Estimates from a network trained on simulations for real and hypothetical materials (not first-principles results).

| compound | space group | system | method | remark | result |
|---|---|---|---|---|---|
| CaO6TeZr | P312 | antisite zirconium on the calcium sublattice (ZrCa), under the most favorable growth conditions for the defect | ML-r2SCAN with HSE06 band edges | further charges may be stable | formation energy with Fermi level in mid gap 1.25 eV |
| Cs-Sr-Bi compound CsSrBi | P4/nmm | - | ML-r²SCAN | - | energy of formation -0.91 eV per atom |